Estimated by a model fitted to DFT

{"compound": "I4/mcm Mo5Ge3(110) on P6/mmm NbAu2(10-10)", "method": "surrogate r2SCAN+rVV10", "separation work [J m-2]": 4.43}
{"compound": "Im-3m K(111) with a Pm-3n Nb3Au(111) overlayer", "method": "surrogate r2SCAN+rVV10", "separation work [J m-2]": 1.12}
{"compound": "Fm-3m Cs2PbCl6(110) on Fm-3m PbF2(110)", "method": "surrogate r2SCAN+rVV10", "separation work [J m-2]": 0.18}
{"compound": "F-43m GaAs(111)A with an Immm Sr2PdO3(001) overlayer", "method": "surrogate r2SCAN+rVV10", "separation work [J m-2]": 0.98}
{"compound": "NbSi2(11−21) with an Ir(111) overlayer", "method": "surrogate r2SCAN+rVV10", "remark": "this method has passed no lab check, and failed one on pairs that react", "ideal work of separation (W_sep) [J m-2]": 5}
{"compound": "R-3m KErS2(10-14) with a Fm-3m Au(100) overlayer", "method": "surrogate r2SCAN+rVV10", "remark": "this method failed a lab check: work of separation", "separation work [J m-2]": 0.99}
{"compound": "Fd-3m Ge(110) with a Pmc2_1 InGaN2(100) [wurtzite (11-20)] overlayer", "method": "surrogate r2SCAN+rVV10", "separation work [J m-2]": 1.73}
{"compound": "Pnma TiSi(210) with a P6_3/mmc Hf(10-10) overlayer", "method": "surrogate r2SCAN+rVV10", "separation work [J m-2]": 3.9}
{"compound": "P4_2/mnm SnO2(100) with a P6_3/mmc V2GaC(10-10) overlayer", "method": "surrogate r2SCAN+rVV10", "remark": "this method failed a lab check: work of separation", "separation work [J m-2]": 1.65}
{"compound": "Im-3m Ta(110) with a Pm-3m LuPd(110) overlayer", "method": "surrogate r2SCAN+rVV10", "separation work [J m-2]": 3.74}
{"compound": "Fddd Ag2SO4(001) with a P-3m1 HfTe2(0001) overlayer", "method": "surrogate r2SCAN+rVV10", "remark": "this method failed a lab check: work of separation", "separation work [J m-2]": 0.43}
{"compound": "Pm-3m CsPbBr3(110) with a Pm-3m TbZn(100) overlayer", "method": "surrogate r2SCAN+rVV10", "remark": "this method failed a lab check: work of separation", "separation work [J m-2]": 1.65}
{"compound": "Pm-3m YAg(111) on F-43m YNiBi(110)", "method": "surrogate r2SCAN+rVV10", "remark": "this method failed a lab check: work of separation", "separation work [J m-2]": 1.98}
{"compound": "Pn-3m SiC2N4(110) on F-43m ZnS(110)", "method": "surrogate r2SCAN+rVV10", "separation work [J m-2]": 0.32}
{"compound": "C2/c Nb2O5(001) with an I4_1/amd Sn(100) overlayer", "method": "surrogate r2SCAN+rVV10", "remark": "this method failed a lab check: work of separation", "separation work [J m-2]": 0.4}
{"compound": "Pnma Co2Si(100) on I4/mmm ZrH2(101)", "method": "surrogate r2SCAN+rVV10", "separation work [J m-2]": 3.33}